Surrogate-model predictions

estimated HSE06 gives the (C_i + Co_i) complex in bixbyite indium(III) oxide in Ia-3 (remark: shallow levels aren't counted) a transition level above valence band (+5/+3) of 1.26 eV. ML-r2SCAN gives Cr migration by the interstitial mechanism in Si3N4 in P63/m (β-phase, charge +3) a migration barrier of 0.51 eV. ML-estimated r2SCAN gives the Re–vacancy pair moving on the Si sublattice in C54 titanium disilicide in Fddd a migration barrier of 1.93 eV. surrogate HSE06 predicts that the (H_i + Ni_i) complex in 2H-tungsten disulphide in P63/mmc (remark: shallow levels aren't counted) has a transition level above valence band (0/-1) of 1.22 eV. ML-predicted HSE06 predicts that the (S_O + Sr_Zr) complex in baddeleyite (zirconium dioxide) has a binding energy (positive if they attract) (S_O(+4) + Sr_Zr(-2) → S_O–Sr_Zr(+2)) of 2.45 eV. ML-HSE06 gives the (P_Si + Sc_Si) complex in quartz (silicon dioxide) in P3221 a binding energy (positive if they attract) (P_Si(-1) + Sc_Si(-1) → P_Si–Sc_Si(-2)) of 0.17 eV. ML-estimated HSE06 predicts that Pt on Si's site next to interstitial Be in diamond cubic Si in Fd-3m has a binding energy (positive if they attract) (between neutral defects) of 1.22 eV. ML-r2SCAN gives Mo migration by the interstitial mechanism in Ga2O3 in C2/m (β-phase, charge +3) a migration barrier of 1.28 eV. ML-HSE06 gives a defect pair of Ga-site Hf and an interstitial vanadium atom in zincblende gallium(III) arsenide a binding energy (positive if they attract) (Hf_Ga(+1) + vanadium_i(0) → Hf_Ga–vanadium_i(+1)) of 0.28 eV. estimated HSE06 gives the (N_O + N_i) complex in B4 zinc(II) oxide (remark: shallow levels aren't counted) a transition level above valence band (+3/+2) of 0.24 eV. ML-predicted HSE06 predicts that the (Ta_Hf + Ti_Hf) complex in baddeleyite-type hafnia has a binding energy (positive if they attract) (Ta_Hf(0) + Ti_Hf(-1) → Ta_Hf–Ti_Hf(-1)) of 0.12 eV. estimated HSE06 gives the (C_O + Cl_O) complex in rutile (titania) a binding energy (positive if they attract) (Fermi level at mid-gap) of 0.05 eV. estimated HSE06 gives the (S_As + V_B) complex in c-boron arsenide (remark: shallow levels aren't counted) a transition level above valence band (0/-1) of 0.72 eV. ML-r2SCAN gives F diffusing interstitially in rocksalt tantalum monocarbide in Fm-3m a migration barrier of 1.34 eV. ML-predicted HSE06 gives the (P_Si + Re_C) complex in 4H-silicon carbide a binding energy (positive if they attract) (P_Si(+1) + Re_C(+1) → P_Si–Re_C(+2)) of 0.26 eV. estimated HSE06 predicts that the (Hf_Zn + V_Zn) complex in zincblende zinc(II) selenide (remark: shallow levels aren't counted) has a transition level above valence band (+2/+1) of 0.03 eV. ML-estimated HSE06 predicts that the (O_N + Y_Al) complex in wurtzite aluminum nitride has a binding energy (positive if they attract) (O_N(0) + Y_Al(0) → O_N–Y_Al(0)) of 0.92 eV. ML-estimated r2SCAN predicts that Mo diffusing interstitially in zircon-type hafnium orthosilicate in I41/amd (+3 charge state) has a migration barrier of 0.99 eV. ML-HSE06 gives Mn migration by the interstitial mechanism in LaAlO3 in R-3c (rhombohedral, charge +2) a migration barrier of 1.8 eV. ML-HSE06 gives Y on Mo's site next to interstitial Cl in 2H-MoS2 in P63/mmc a binding energy (positive if they attract) (Fermi level at the conduction band's bottom) of 0.59 eV. estimated r2SCAN predicts that Ge migration by the interstitial mechanism in SnO2 in P42/mnm (rutile, charge +2) has a migration barrier of 0.72 eV. estimated HSE06 predicts that the (Cd_Ga + N_i) complex in wurtzite gallium(III) nitride has a binding energy (positive if they attract) (Cd_Ga(0) + N_i(+2) → Cd_Ga–N_i(+2)) of 1.79 eV. surrogate HSE06 predicts that Fe diffusing interstitially in rocksalt magnesia in Fm-3m (+3 charge state) has a migration barrier of 0.94 eV. estimated HSE06 gives the (F_N + K_i) complex in cubic boron nitride a binding energy (positive if they attract) (F_N(0) + K_i(+1) → F_N–K_i(+1)) of 0.87 eV. estimated HSE06 predicts that the (F_i + O_i) complex in cubic indium(III) phosphide in F-43m has a binding energy (positive if they attract) (F_i(+1) + O_i(0) → F_i–O_i(+1)) of 0.46 eV. ML-estimated HSE06 gives the (Ba_In + Ti_Ga) complex in monoclinic InGaZnO4 (IGZO) in P2/m (ordered mixed crystal) (remark: shallow levels aren't counted) a transition level below conduction band (+1/0) of 2.49 eV. ML-predicted r2SCAN predicts that Hf diffusing interstitially in fluorite-type calcium fluoride in Fm-3m (+4 charge state) has a migration barrier of 2.55 eV. ML-estimated HSE06 predicts that Ca on Be's site next to F on O's site in wurtzite BeO in P63mc has a binding energy (positive if they attract) (Ca_Be(0) + F_O(+1) → Ca_Be–F_O(+1)) of 0.75 eV. ML-predicted HSE06 predicts that C on O's site next to W on Y's site in cubic Y2O3 in Ia-3 has a binding energy (positive if they attract) (C_O(+4) + W_Y(+3) → C_O–W_Y(+7)) of -1.67 eV. estimated HSE06 predicts that the (Cu_Si + Cu_Si) complex in zircon-type ZrSiO4 has a binding energy (positive if they attract) (Cu_Si(-1) + Cu_Si(0) → Cu_Si–Cu_Si(-1)) of 0.91 eV. ML-HSE06 predicts that the (Al_i + Al_i) complex in theta-aluminum oxide in C2/m (remark: shallow levels aren't counted) has a transition level above valence band (+4/+2) of 3.89 eV. ML-HSE06 gives the (P_O + W_Hf) complex in monoclinic ordered Hf0.5Zr0.5O2 in Pc (ordered mixed crystal) (remark: shallow levels aren't counted) a transition level below conduction band (-4/-5) of 0.06 eV.